To the reader: each result here is what a machine-learned model estimates the named functional would give, not a calculation or measurement. Some random noise has been added.

Turning to the Pd(111)/B-type pentoxide-structured Ta2O5(100) stack with 10.3 B atoms per square nanometre between the layers (remark: this method failed a lab check: a work of adhesion's change between two substrates), the surrogate r2SCAN+rVV10 interfacial work of separation (both surfaces relaxed, impurity retained by the one that binds it more strongly) amounts to about 0.9 J m⁻².
Next is orthorhombic perovskite-structured LaScO3(100) coated with W(110), with S at a coverage of 0.83 ML at the boundary (remark: this method failed a lab check: a work of adhesion's change between two substrates), where surrogate r2SCAN+rVV10 puts the relaxed separation energy per unit area at 0.5 J m⁻².
Within the surrogate HSE06 approximation, the pair binding strength (energy by which the neutral pair lies below its separate neutral constituents) for one B atom in place of a host W atom adjacent to one P atom in place of a host W atom in ML WSe2 takes the value 1.6 eV.
Note on interstitial B next to interstitial S in diamond cubic Si (Fd-3m): E$_b$ for neutral pair from neutral constituents (positive = bound) with surrogate HSE06 is about 1.8 eV.
In this work, the pair binding energy (neutral pair from neutral constituents, positive means attraction) for the S–Cu complex (S_i–Cu_i) in zinc-blende Si0.5Ge0.5 (F-43m, an ordered alloy) at the surrogate HSE06 level is 1.1 eV.
Within the surrogate r2SCAN approximation, the interfacial segregation energy for an interstitial Ag atom at the boundary between SiGe3(001) and a film of SiO2 (remark: an idealized interface; a learned potential made the glass) takes the value -0.9 eV.
Estimated E_bind for neutral defects (positive = bound) for a Re atom occupying a N lattice site next to an interstitial Cu atom in sinoite (disilicon dinitride oxide) (surrogate HSE06): about 4.00 eV.
Turning to the Bi(0001)/ruthenium diboride-structured OsB2(110) interface after the addition of a sheet density of 5.2e14 F atoms per cm² (remark: this method has passed no lab check, and failed one on pairs that react), the surrogate r2SCAN+rVV10 interfacial work of separation amounts to 0.7 J m⁻².
For the Al0.6Ti0.4O1.7/Si(100) interface with a single S atom replacing Si (remark: an idealized interface; a learned potential made the glass), we find the surrogate r2SCAN segregation energy (best interface site versus semiconductor bulk, negative values favour pile-up) to be -1.46 eV.
Next is the Ga–Ga complex (Ga_Si–Ga_Si) in zincblende Si₀.₅Ge₀.₅ (No. 216, ordered alloy), where surrogate HSE06 puts the complex binding energy (neutral pair from neutral constituents, energy cost of separating the pair) at 0.6 eV.
